Neural-network predictions for real and hypothetical materials.

When the (100) facet of orthorhombic TaBaO3 (space group Pnma, no. 62) is calculated with ML-r2SCAN meta-GGA, the E_vac − E_F is 2.63 eV.
We ran ML-r2SCAN meta-GGA on monoclinic GaAu3Ba (space group P2_1, no. 4) and found that its bulk modulus B_0 is 68 GPa.
We ran ML-r2SCAN meta-GGA on tetragonal Al4Rh3Ni (space group I4/mmm, no. 139) and found that its estimated electronic band gap is 0.00 eV.
When melt-quenched amorphous Se0.65Sb0.28Ge0.07 is calculated with ML-r2SCAN+rVV10 (remark: a learned potential made the glass), the mass per unit volume is 4.93 g/cm^3.
We ran ML-RPBE on the (100) facet of triclinic W3CuNa2O10 (space group P1, no. 1) and found that its ΔE_O (RPBE) is 0.71 eV.
When Sb(0001) on IrO2(110) (rutile structure) is calculated with ML-r2SCAN+rVV10 (remark: this method failed a lab check), the ideal work of separation is 1.68 J m-2.
We ran ML-HSE06 hybrid DFT on amorphous Si39Ta30N31 oxide (remark: a learned potential made the glass) and found that its estimated band gap including tail states is 4.37 eV.
When monoclinic Ga2Ru3Hf2 (space group C2/m, no. 12) is calculated with ML-r2SCAN meta-GGA, the estimated electronic band gap is 0.00 eV.
When triclinic PdSb32O47 (space group P1, no. 1) is calculated with ML-r2SCAN+U, the electron effective mass m* is 11.9 m_0.
When the H interstitial in monoclinic Nb4Ag2O11 (space group C2/m, no. 12) is calculated with ML-HSE06 hybrid DFT (remark: further charges may be stable), the (+/0) defect level above the top of the valence band is 2.86 eV.
We ran ML-DFT (PBEsol) on Zr5Bi3N (space group I-4) and found that its intrinsic resistivity at 300 K is 170 micro-ohm cm.
We ran ML-r2SCAN meta-GGA on amorphous SiO2/HfO2 with a mixed-oxide dipole layer (75% Na, 25% Sc) (remark: a learned potential made the glass; this method failed a lab check; the HfO2 is largely crystalline) and found that its ΔVt is -1.308 V.
When ScGa2Sb21 (space group P3m1) is calculated with ML-r2SCAN meta-GGA, the bare plasma frequency ω_pl is 1.24 eV.
When Zr2InN (space group P63/mmc) is calculated with ML-r2SCAN meta-GGA, the average linear thermal expansion coefficient at 300 K is 8.2 ×10⁻⁶ K⁻¹.
When monoclinic Ac3O7V (space group P2_1/c, no. 14) (temperature: 300) is calculated with ML-r2SCAN meta-GGA, the isotope-pure κ_ph at T = 300 K, averaged over directions (BTE, r2SCAN) is 1.53 W/m-K.
We ran ML-r2SCAN meta-GGA on triclinic Zn12Sr2Ba13Ge4C48 (space group P1, no. 1) and found that its bulk modulus B_0 is 83 GPa.